Estimates from a network trained on simulations for possibly hypothetical materials

When Ti4V8Ga3Si3N6 [P4/nmm] is calculated with ML-DFT-r2SCAN, the K/G is 1.6.
When Nb4Sn2C [Pbam] is calculated with ML-DFT-r2SCAN, the K/G is 2.0.
When Y6As3PSe2 [C2/m] is calculated with ML-DFT-r2SCAN, the K/G is 1.5.
When Mg4Ga3Ag2Au10 [P3] is calculated with ML-DFT-r2SCAN, the K/G is 3.9.
When YPtAl2 [I-43m] is calculated with ML-DFT-r2SCAN, the K/G is 2.0.
When Ca3Pt7Ga2 [P4/m] is calculated with ML-DFT-r2SCAN, the K/G is 2.5.
We ran ML-DFT-r2SCAN on EuPdGe [Imm2] and found that its K/G is 2.3.
We ran ML-r2SCAN+rVV10 on La4Sb2InN2 [C2/m] and found that its K/G is 1.8.